Predictions of a model fitted to DFT for possibly hypothetical materials

- Ca0.5Pb0.5Zr0.5Hf0.5O3/NaSbO3 heterostructure, pseudomorphic on NdAlO3(001): an ML model of a dielectric-dependent hybrid + spin-orbit coupling (remark: this method failed a lab check) valence band step from NaSbO3 to Ca0.5Pb0.5Zr0.5Hf0.5O3 2.21 eV
- β-Al0.5In0.25Ga1.25O3/β-Al1.25In0.25Ga0.5O3 heterostructure, pseudomorphic on β-Al1.5In0.25Ga0.25O3(001): an ML model of a dielectric-dependent hybrid + spin-orbit coupling (remark: this method failed a lab check) valence band step from β-Al1.25In0.25Ga0.5O3 to β-Al0.5In0.25Ga1.25O3 0.29 eV
- LaY0.5Sc0.5O3/Sr0.5Pb0.5Zr0.5Ge0.5O3 heterostructure, pseudomorphic on YLuO3(001): an ML model of a dielectric-dependent hybrid + spin-orbit coupling (remark: this method failed a lab check) valence band step from Sr0.5Pb0.5Zr0.5Ge0.5O3 to LaSc0.5Y0.5O3 -0.60 eV
- SrSn0.5Ti0.5O3/Ca0.5Pb0.5ZrO3 on K0.5Ag0.5NbO3(001): an ML model of a dielectric-dependent hybrid + spin-orbit coupling (remark: this method failed a lab check) valence band step from Ca0.5Pb0.5ZrO3 to SrSn0.5Ti0.5O3 -1.43 eV
- Ba0.5Sr0.5TiO3/PbZr0.25Ti0.75O3 on Ba0.5Pb0.5Hf0.75Sn0.25O3(001): an ML model of a dielectric-dependent hybrid + spin-orbit coupling (remark: this method failed a lab check) valence band step from PbZr0.25Ti0.75O3 to Ba0.5Sr0.5TiO3 -0.42 eV
- KNbO3/LaY0.25Al0.75O3 heterostructure, pseudomorphic on PbSnO3(001): an ML model of a dielectric-dependent hybrid + spin-orbit coupling (remark: this method failed a lab check) valence band step from LaAl0.75Y0.25O3 to KNbO3 0.28 eV
- NaNbO3/BiGaO3 heterostructure, pseudomorphic on K0.5Ag0.5Ta0.75Sb0.25O3(001): an ML model of a dielectric-dependent hybrid + spin-orbit coupling (remark: this method failed a lab check) valence band step from BiGaO3 to NaNbO3 -0.78 eV
- SrTiO3/YAlO3 heterostructure, pseudomorphic on SrGeO3(001): an ML model of a dielectric-dependent hybrid + spin-orbit coupling (remark: this method failed a lab check) valence band step from YAlO3 to SrTiO3 0.47 eV
- SrGeO3/LaGa0.75Sc0.25O3 on YInO3(001): an ML model of a dielectric-dependent hybrid + spin-orbit coupling (remark: this method failed a lab check) valence band step from LaGa0.75Sc0.25O3 to SrGeO3 0.15 eV
- β-In0.5Al0.5GaO3/β-AlGaO3 heterostructure, pseudomorphic on β-In0.25Ga1.75O3(001): an ML model of a dielectric-dependent hybrid + spin-orbit coupling (remark: this method failed a lab check) valence band step from β-AlGaO3 to β-Al0.5In0.5GaO3 0.26 eV
- Ba0.5Pb0.5Ti0.75Ge0.25O3/SrHfO3 heterostructure, pseudomorphic on SrTiO3(001): an ML model of a dielectric-dependent hybrid + spin-orbit coupling (remark: this method failed a lab check) valence band step from SrHfO3 to Ba0.5Pb0.5Ti0.75Ge0.25O3 1.30 eV
- LaAl0.5Y0.5O3/K0.5Na0.5TaO3 on BiScO3(001): an ML model of a dielectric-dependent hybrid + spin-orbit coupling (remark: this method failed a lab check) valence band step from K0.5Na0.5TaO3 to LaAl0.5Y0.5O3 -0.07 eV
- KNb0.75Ta0.25O3/LaIn0.75Al0.25O3 heterostructure, pseudomorphic on AgTaO3(001): an ML model of a dielectric-dependent hybrid + spin-orbit coupling (remark: this method failed a lab check) valence band step from LaAl0.25In0.75O3 to KTa0.25Nb0.75O3 -0.25 eV
- LaSc0.25Al0.75O3/LaSc0.75Ga0.25O3 heterostructure, pseudomorphic on PbTiO3(001): an ML model of a dielectric-dependent hybrid + spin-orbit coupling (remark: this method failed a lab check) valence band step from LaGa0.25Sc0.75O3 to LaAl0.75Sc0.25O3 -0.01 eV
- La0.5Y0.5Sc0.75Lu0.25O3/PbZrO3 heterostructure, pseudomorphic on PbHfO3(001): an ML model of a dielectric-dependent hybrid + spin-orbit coupling (remark: this method failed a lab check) valence band step from PbZrO3 to La0.5Y0.5Sc0.75Lu0.25O3 -0.62 eV
- LaGaO3/YAl0.75Sc0.25O3 on K0.5Na0.5NbO3(001): an ML model of a dielectric-dependent hybrid + spin-orbit coupling (remark: this method failed a lab check) valence band step from YAl0.75Sc0.25O3 to LaGaO3 0.06 eV